Surrogate-model predictions

formula, symmetry, case, functional, remark, result
diamond (C), -, first-neighbour pair formed by B substituting for C and interstitial Cr, ML-HSE06, -, binding energy for B_C(-1) + Cr_i(+2) → B_C–Cr_i(+1) 2.95 eV
TaC, -, "Zn_C with a neighbouring V_C, rock-salt", ML-r2SCAN, -, energy barrier for diffusion (excluding formation) 4.23 eV
α-Al2O3, -, La on Al's site next to interstitial Cr, ML-HSE06, -, binding energy of the neutral pair 0.42 eV
alpha-quartz SiO2, -, interstitial K atom paired with a vacancy left by a missing O atom at nearest-neighbour distance, ML-predicted HSE06, shallow levels aren't counted, transition level for +1/0 relative to the VBM 6.05 eV
In2O3, Ia-3, "N migration by the vacancy mechanism, bixbyite, on O's site, paired with a vacancy of O, charge -1", ML-r2SCAN, -, migration barrier 2.38 eV
BN, P63/mmc, "Cr(i) carrying total charge +3, hexagonal", ML-estimated HSE06, -, migration barrier 0.9 eV
wurtzite AlN, P63mc, Ga substituting for N and the La_Al substitutional defect side by side, surrogate HSE06, shallow levels aren't counted, transition level above valence band (0/-1) 3.74 eV
silicon, -, nearest-neighbor pair of a Mn_i interstitial and phosphorus in place of one silicon atom, estimated HSE06, shallow levels aren't counted, energy of the +1/0 transition above the valence band top 0.87 eV
3C-SiC, F-43m, substitutional As on the C site adjacent to the Cl-on-C substitution, surrogate HSE06, shallow levels aren't counted, position of the +2/+1 level above the VBM 2.06 eV
wurtzite GaN, -, F on N's site next to Ti on Ga's site, ML-predicted HSE06, shallow levels aren't counted, transition level above valence band (+3/+2) 1.46 eV
zinc-blende ZnSe, -, interstitially diffusing W in charge state +2, surrogate r2SCAN, -, rate-limiting migration barrier 1.11 eV
fluorite CeO2, -, one Sb atom in place of a host Ce atom paired with one Sn atom in place of a host Ce atom at nearest-neighbour distance, estimated HSE06, -, fixed-charge binding energy for Sb_Ce(+1) + Sn_Ce(+1) → Sb_Ce–Sn_Ce(+2) 0.18 eV